We used a machine-learned model to estimate what the named method would give for every value below; these are not calculations or measurements. Some random noise has been added.

The ML-predicted r2SCAN prediction for the relaxed separation work of the Au(111)/corundum-structured Ga$_{2}$O$_{3}$(11$\bar{2}$0) stack with N at an areal density of 13.0 nm^-2 between the layers (remark: not checked against measurements) is 0.1 J m⁻².
In this work, the work of separation (relaxed, with the impurity staying on whichever surface gives the lower energy) for the Tl(0001)/NbB(111) stack with 8.5 atoms of Cl per square nanometre between the layers (remark: this method has passed no lab check, and failed one on pairs that react) at the ML-predicted r²SCAN+rVV10 level is about 0.6 J m⁻².
Note that the ML-predicted r²SCAN+rVV10 relaxed work of separation for an overlayer of Bi(0001) on corundum-structured Al$_{2}$O$_{3}$(0001) with 11.7 atoms of F per square nanometre at the buried interface (remark: this method failed a lab check: a work of adhesion's change between two substrates) is 1.5 J m⁻².
Note that the ML-predicted r2SCAN interfacial work of separation for a film of Cr(110) on TaC(110) with an amount of O equivalent to 3/4 ML at the interface (remark: not checked against measurements) is about 1.65 J m⁻².
Estimated relaxed work of separation for the interface between Bi(0001) and NiSi(111) containing N at a coverage of 0.43 ML (remark: this method has passed no lab check, and failed one on pairs that react) (ML-predicted r²SCAN+rVV10): 0.8 J m⁻².
With the ML-predicted r2SCAN functional, the relaxed work of separation (cost per unit area of detaching the film, with the impurity on the more favourable face) for NiAl(110) on Ni$_{2}$Si(210) with 2.4 atoms/nm² of P where the two meet (remark: not checked against measurements) works out to about 2.1 J m⁻².
Modelling PtCoO$_{2}$(01$\bar{1}$2) covered first with S at a dose of 2.3e14 cm^-2 and then with Au(001) (remark: not checked against measurements) with ML-predicted r2SCAN, one finds that the relaxed separation work (lower of the values for leaving the impurity on the film or on the substrate) is 1.2 J m⁻².
For an interface holding 0.44 ML of H between Cu$_{3}$Au(111) and Co-terminated CoSi(111) (remark: this method has passed no lab check, and failed one on pairs that react), we find the ML-predicted r²SCAN+rVV10 work of separation to be 2.17 J m⁻².
When the Rh(111)/Ta-terminated tungsten carbide-structured TaN(0001) stack with 0.11 ML of B between the layers (remark: not checked against measurements) is treated with ML-predicted r2SCAN, the relaxed interfacial work of separation is 6.23 J m⁻².
The ML-predicted r2SCAN relaxed interfacial work of separation for a film of Co(0001) on CaF$_{2}$(111) with a sheet density of 1.2e15 B atoms per cm² at the interface (remark: not checked against measurements) is 0.5 J m⁻².
ML-predicted r²SCAN+rVV10 relaxed work of separation for a layer of Mo(110) on a substrate of Na$_{2}$O(111) with Cl at 12.5 atoms per nm² sandwiched between them (remark: this method failed a lab check: a work of adhesion's change between two substrates): about 0.85 J m⁻².
For the relaxed work of separation (impurity left on the energetically preferred surface) for a layer of Ag(111) on a substrate of corundum-structured Al$_{2}$O$_{3}$(0001) with N at a coverage of 1/4 ML sandwiched between them (remark: not checked against measurements), the ML-predicted r2SCAN value is about 0.3 J m⁻².
The ML-predicted r²SCAN+rVV10 prediction for the relaxed interfacial work of separation of CuZn(110) deposited over Zr at 4.2 atoms per nm² on Ni$_{2}$B(101) (remark: this method has passed no lab check, and failed one on pairs that react) is about 3.0 J m⁻².
As for Pt(111)/rutile-structured TiO$_{2}$(110) with a sheet density of 9.1e14 O atoms per cm² between film and substrate (remark: not checked against measurements), the relaxed work of separation (impurity left on the energetically preferred surface) with ML-predicted r2SCAN comes out at about 0.3 J m⁻².
The entry for Si-terminated La$_{2}$SiO$_{5}$(010) covered first with 1.0e15 atoms/cm² of Mn and then with Au(111) (remark: this method failed a lab check: a work of adhesion's change between two substrates) records the ML-predicted r²SCAN+rVV10 separation energy per unit area (after relaxation, impurity kept on the side that minimizes the energy) as about 1.24 J m⁻².
